Within ML-r2SCAN+rVV10, the (010) La4NTeSe2 surface (#63) is found to have a γ_surf of 0.7 J/m². Within ML-r²SCAN, the (111) surface of VFe4Sn (P4/mmm) is found to have a γ_surf of 1.7 J/m².